Surrogate-model predictions

* Cu(001) coating on B-terminated ScB2(11−21) (aluminium diboride structure): estimated r2SCAN+rVV10 (remark: this method has passed no lab check, and failed one on pairs that react) separation work 3.44 J/m2
* Zr(0001) on BaO(001) (rock salt structure): estimated r2SCAN+rVV10 (remark: this method failed a lab check: a work of adhesion's change between two substrates) separation work 1.6 J/m2
* Re(0001) coating on B-terminated MgB2(0001) (aluminium diboride structure): estimated r2SCAN+rVV10 (remark: this method has passed no lab check, and failed one on pairs that react) separation work 6.03 J/m2
* Fe(100) on Si(100): estimated r2SCAN+rVV10 (remark: this method failed a lab check: work of separation) ideal work of separation (W_sep) 4.07 J/m2
* MnAl(001) on Pt(110): estimated r2SCAN+rVV10 ideal work of separation (W_sep) 5.46 J/m2
* ZrTe2(0001) on Fe3Al(100): estimated r2SCAN+rVV10 ideal work of separation (W_sep) 1.4 J/m2
* Fm-3m YSb(100) on Cmcm BaPd(111): estimated r2SCAN+rVV10 ideal work of separation (W_sep) 1.1 J/m2
* Pm-3m Cu3Au(100) on I4/mcm Fe2B(211): estimated r2SCAN+rVV10 ideal work of separation (W_sep) 3.68 J/m2